ML-r2SCAN+rVV10 gives glassy Zr₀.₅₆Mg₀.₄Sr₀.₀₄O₁.₁₅N₀.₂₇ (remark: a learned potential made the glass) an energy of formation from the elements of -2.99 eV/atom. ML-r2SCAN+rVV10 gives glassy SnO₂–La₂O₃–GeO₂ (69.1 mol% SnO₂, 21.2 mol% La₂O₃, 9.7 mol% GeO₂) (remark: a learned potential made the glass) an energy of formation from the elements of -2.41 eV/atom. ML-r2SCAN+rVV10 gives glassy Hf₀.₆₁Al₀.₃₉O₀.₅₁N₀.₈₆ (remark: a learned potential made the glass) an energy of formation from the elements of -2.27 eV/atom. ML-r2SCAN+rVV10 gives amorphous C96S4 at 2.292 g/cm³ (remark: a learned potential made the glass) an energy of formation from the elements of 0.56 eV/atom. ML-r2SCAN+rVV10 gives amorphous Nb55La31Si14 oxide (remark: a learned potential made the glass) an energy of formation from the elements of -3.18 eV/atom. ML-r2SCAN+rVV10 predicts that glassy Ga₉Sb₁₄Te₇₇ (at.%) (remark: a learned potential made the glass) has an energy of formation from the elements of -0.02 eV/atom. ML-r2SCAN+rVV10 predicts that glassy HfO₂–Nb₂O₅–Ta₂O₅ (74.2 mol% HfO₂, 13.8 mol% Nb₂O₅, 11.9 mol% Ta₂O₅) (remark: a learned potential made the glass) has an energy of formation from the elements of -3.38 eV/atom. ML-r2SCAN+rVV10 gives amorphous W78H22 at 1.914 g/cm³ (remark: a learned potential made the glass) an energy of formation from the elements of 0.44 eV/atom. ML-r2SCAN+rVV10 predicts that amorphous Zr62Ni27B11 oxynitride with 58% N (remark: a learned potential made the glass) has an energy of formation from the elements of -2.01 eV/atom. ML-r2SCAN+rVV10 predicts that glassy GeO₂–Nb₂O₅–TiO₂ (46.3 mol% GeO₂, 22 mol% Nb₂O₅, 31.7 mol% TiO₂) (remark: a learned potential made the glass) has an energy of formation from the elements of -2.53 eV/atom. ML-r2SCAN+rVV10 gives glassy Al₂O₃–HfO₂–TiO₂ (31.6 mol% Al₂O₃, 44.7 mol% HfO₂, 23.7 mol% TiO₂) (remark: a learned potential made the glass) an energy of formation from the elements of -3.42 eV/atom. ML-r2SCAN+rVV10 gives glassy Ge₄₅As₈Te₂₃Se₂₄ (at.%) (remark: a learned potential made the glass) an energy of formation from the elements of -0.01 eV/atom.